Learned estimates of DFT results for real and hypothetical materials.

F on S's site in IrPS [P213] (in the growth that favours it most) was studied in ML-r²SCAN with HSE06 band edges (remark: further charges may be stable), where its formation energy with the Fermi level at midgap equals 1.9 eV.
Within ML-r²SCAN with HSE06 band edges, a hydrogen interstitial defect in monoclinic Ir2GaBiS6 [P2_1/m] (growth conditions most conducive to defect formation) (remark: further charges may be stable) is found to have a formation energy with the Fermi level at midgap of 1.5 eV.
Within ML-r²SCAN+rVV10 with HSE06 band edges, chlorine substituting for sulfur in orthorhombic neodymium sesquisulfide (growth conditions most conducive to defect formation) (remark: further charges may be stable) is found to have a formation energy with the Fermi level at midgap of -1.1 eV.
Within ML-r²SCAN+rVV10 with HSE06 band edges, antimony substituting for tellurium in rhombohedral InZnAsTe [R3m] (growth conditions most conducive to defect formation) (remark: further charges may be stable) is found to have a formation energy with the Fermi level at midgap of 0.3 eV.
Fluorine substituting for selenium in rhombohedral InNaSe2 [R-3m] was studied in an ML model of the study of a defect (r²SCAN+rVV10, against HSE06's band edges, with one trapped carrier's self-interaction removed) (remark: further charges may be stable), where its defect formation energy at mid-gap under the most favorable growth conditions equals 0.4 eV.
An oxygen self-interstitial in triclinic hafnium orthosilicate [P-1] was studied in an ML model of the study of a defect (r²SCAN, against HSE06's band edges) (remark: further charges may be stable), where its defect formation energy at mid-gap under the most favorable growth conditions equals 2.6 eV.
Within an ML model of the study of a defect (r²SCAN+rVV10, against HSE06's band edges), a chlorine interstitial defect in monoclinic ordered BeSnSb0.5As1.5 [C2] (remark: further charges may be stable) is found to have a defect formation energy at mid-gap under the most favorable growth conditions of 3.3 eV.
Sn on Sb's site in Sb2Te3 [R-3m] (in the growth that favours it most) was studied in ML-r²SCAN+rVV10 with HSE06 band edges (remark: further charges may be stable), where its formation energy with the Fermi level at midgap equals -0.2 eV.